Estimated by a model fitted to DFT

surrogate HSE06 predicts that I on the N sublattice next to B at a site normally held by Al in w-AlN has an energy lowering upon pairing, B_Al(0) + I_N(+2) → B_Al–I_N(+2) of 1.39 eV.
ML-HSE06 predicts that the B_C-Ni_i complex in 4H-SiC has an equilibrium binding energy at the valence band's top of 1.34 eV.
estimated HSE06 gives the 1NN complex of substitutional N on the O site with an extra Be atom between lattice sites in β-Ga2O3 a defect-pair binding energy for N_O(+1) + Be_i(+2) → N_O–Be_i(+3) of -0.57 eV.
ML-predicted HSE06 gives the 1NN complex of substitutional Zr on the Ti site with one Ca atom in place of a host Sr atom in antiferrodistortive SrTiO3 a binding energy of the 0 complex of -0.17 eV.
estimated HSE06 gives Re on Sn's site next to interstitial Cr in litharge-type SnO a binding energy (positive if they attract) (Re_Sn(+1) + Cr_i(0) → Re_Sn–Cr_i(+1)) of 0.69 eV.
surrogate HSE06 predicts that interstitial H paired with an extra, interstitial Ni atom in monoclinic ZrO2 has a binding energy evaluated at mid-gap of -0.06 eV.
ML-HSE06 gives the F_P-V_P complex in zinc-blende InP (space group F-43m) a binding energy (positive if they attract) (F_P(+2) + v_P(+1) → F_P–v_P(+3)) of -0.08 eV.
ML-predicted HSE06 predicts that a vacant O site beside Y substituting for Si in alpha-quartz SiO2 (space group P3221) has an association energy for Y_Si(-1) + v_O(0) → Y_Si–v_O(-1) of 0.88 eV.
surrogate HSE06 predicts that P on C's site next to Se on C's site in diamond has a stabilization energy of the pair in P_C(+1) + Se_C(+2) → P_C–Se_C(+3) of -3.41 eV.
estimated HSE06 predicts that one Zr atom in place of a host Zn atom and one La atom in place of a host In atom on neighbouring sites in InGaZnO4 (space group P2/m) (an ordered alloy) has a binding energy (positive if they attract) (between neutral defects) of 0.13 eV.
surrogate HSE06 gives a complex of a molybdenum atom occupying a gallium site and a Si_As substitution in CuAu-I ordered InGaAs2 (an ordered alloy) a binding energy (positive if they attract) (Mo_Ga(+1) + Si_As(-1) → Mo_Ga–Si_As(0)) of 0.48 eV.
estimated HSE06 predicts that substitutional selenium on the oxygen sublattice beside germanium substituting for lanthanum in hexagonal La2O3 (space group P-3m1) has a binding energy in the neutral charge state of 1.13 eV.